Machine-learning estimates, not calculations

* film of V3Sb(110) (Pm-3n) on Re(0001) (P6_3/mmc): estimated r²SCAN+rVV10 work of interfacial separation 5.6 J/m2
* film of Cr3C2(001) (Pnma) on MoSi2(110) (I4/mmm): estimated r²SCAN+rVV10 work of interfacial separation 4.47 J/m2
* film of AlB2(10-12) (P6/mmm) on CaS(100) (Fm-3m): estimated r²SCAN+rVV10 (remark: this method failed a lab check: work of separation) work of interfacial separation 0.76 J/m2
* film of Ti3B4(001) (Immm) on PtS(110) (P4_2/mmc): estimated r²SCAN+rVV10 (remark: this method failed a lab check: work of separation) work of interfacial separation 3.81 J/m2